Predictions of a model fitted to DFT for known or invented materials (not simulated directly).

When Ge1 Sc3 Te2 (C2/c) is calculated with ML-r2SCAN, the unscreened plasma frequency is 3.23 eV. When ZrW2 on β-Ga2O3(-201) is calculated with ML-r2SCAN with HSE06 band edges (remark: this method failed a lab check), the electron barrier height is -0.13 eV. We ran ML-r2SCAN on Ga1 Mg1 Se4 Y1 (I4̄) (remark: without LO-TO splitting) and found that its ω_max(Γ) is 286 cm⁻¹. When Ni1 Sb1 Te1 (P2₁/c) is calculated with ML-r2SCAN, the bulk resistivity at room temperature is 25.5 μΩ-cm.